Machine-learning estimates, not calculations

When B on Ga's site next to Fe on Ga's site in zinc-blende GaP (F-43m) is calculated with ML-HSE06, the binding energy (B_Ga (q = 0) + Fe_Ga (q = -1) ⇌ (B_Ga–Fe_Ga) (q = -1), energy released on pairing) is 0.05 eV.
When B on Al's site next to interstitial K in wurtzite AlN (P63mc) is calculated with ML-HSE06, the binding energy (EF = Ev + Eg/2, energy released on pairing) is 0.49 eV.
We ran surrogate HSE06 on a defect pair of a substitutional Na impurity at the Ga site and a substitutional Ba impurity at the Ga site (Na_Ga–Ba_Ga) in monoclinic Ga2O3 and found that its binding energy (Ba_Ga (q = -1) + Na_Ga (q = -1) ⇌ (Ba_Ga–Na_Ga) (q = -2), energy released on pairing) is 0.51 eV.
When a defect pair of Mn in an interstitial position and Fe in an interstitial position (Mn_i–Fe_i) in Si is calculated with ML-estimated HSE06, the binding energy (Fe_i (q = +1) + Mn_i (q = +1) ⇌ (Fe_i–Mn_i) (q = +2), energy released on pairing) is 0.24 eV.